{"compound": "TlNaPu2Br8", "space_group": "P2/m", "method": "ML-r2SCAN+rVV10 shifted to the HSE06 gap", "onset of direct absorption at 10 per μm [eV]": 5.50}
{"compound": "Y6Al2GeS14", "space_group": "P1", "method": "ML-r2SCAN shifted to the HSE06 gap", "efficiency of an ideal solar cell 0.5 μm thick by direct absorption [%]": 2.2}